Calculated results with some random noise added

At the approximate HSE06 hybrid DFT level, La on Hf's site next to N on O's site in HfZrO4 in Pc (an ordered alloy) shows a transition level above valence band (+2/0) of 1.78 eV.